# Neural-network predictions for real and hypothetical materials (not simulated directly)

ML-r2SCAN predicts that CaCuO6W2 in C2/c, no. 15 (remark: without LO-TO splitting) has a top optical phonon of 804 cm-1.
ML-r2SCAN predicts that Ca2N3V in P-1, no. 2 (remark: without LO-TO splitting) has a top optical phonon of 923 cm-1.
ML-r2SCAN+U gives CrGe2K4Np2O13 in P-1, no. 2 (remark: without LO-TO splitting) a top optical phonon of 849 cm-1.
ML-r2SCAN+U predicts that CaFeMg14O16 in Pmmm, no. 47 (remark: without LO-TO splitting) has a top optical phonon of 647 cm-1.
ML-r2SCAN predicts that InNi2SbZr2 in I-42d, no. 122 (remark: without LO-TO splitting) has a top optical phonon of 236 cm-1.
ML-r2SCAN predicts that Ge7H5LiMgO14 in R3m, no. 160 (remark: without LO-TO splitting) has a top optical phonon of 3532 cm-1.
ML-r2SCAN+rVV10 gives Mo3S4Se4W in P3m1, no. 156 (remark: without LO-TO splitting) a top optical phonon of 455 cm-1.
ML-r2SCAN gives Al4SiAgSb3O16 in Cc (remark: without LO-TO splitting) a top optical phonon of 948 cm-1.
ML-r2SCAN gives Ba2H7InO7 in C2/c, no. 15 (remark: without LO-TO splitting) a top optical phonon of 3775 cm-1.
ML-r2SCAN gives RbHC8N4O2 in P3, no. 143 (remark: without LO-TO splitting) a top optical phonon of 3016 cm-1.
ML-r2SCAN gives Mn3Se8V in C2, no. 5 (remark: without LO-TO splitting) a top optical phonon of 291 cm-1.
ML-r2SCAN predicts that La2O4Si in P1, no. 1 (remark: without LO-TO splitting) has a top optical phonon of 818 cm-1.
ML-r2SCAN predicts that In3N5Sr3 in P-1, no. 2 (remark: without LO-TO splitting) has a top optical phonon of 629 cm-1.
ML-r2SCAN gives AuMg15Pd5Sc3V8 in Pbam, no. 55 (remark: without LO-TO splitting) a top optical phonon of 334 cm-1.
ML-r2SCAN gives BiO3Pd in P2_1/m, no. 11 (remark: without LO-TO splitting) a top optical phonon of 600 cm-1.
ML-r2SCAN gives Ni5Zr in F-43m, no. 216 (remark: without LO-TO splitting) a top optical phonon of 389 cm-1.
ML-r2SCAN gives As2InLiO12P2 in P-1, no. 2 (remark: without LO-TO splitting) a top optical phonon of 1141 cm-1.
ML-r2SCAN predicts that BaCaGa4O8 in Imm2, no. 44 (remark: without LO-TO splitting) has a top optical phonon of 791 cm-1.
ML-r2SCAN gives N7Se2Ti4Y6 in Pbcn, no. 60 (remark: without LO-TO splitting) a top optical phonon of 635 cm-1.
ML-r2SCAN predicts that CeO10Pu4 in I4/mmm, no. 139 (remark: without LO-TO splitting) has a top optical phonon of 558 cm-1.
ML-r2SCAN gives Mg14O15Zn in I4/m, no. 87 (remark: without LO-TO splitting) a top optical phonon of 604 cm-1.
ML-r2SCAN+rVV10 predicts that Sr2CaGeSe4 in P2/m (remark: without LO-TO splitting) has a top optical phonon of 213 cm-1.
ML-r2SCAN predicts that Hf3N2O3 in Cm, no. 8 (remark: without LO-TO splitting) has a top optical phonon of 783 cm-1.
ML-r2SCAN gives Ga3Nd3O12Sc2 in Ia-3d, no. 230 (remark: without LO-TO splitting) a top optical phonon of 717 cm-1.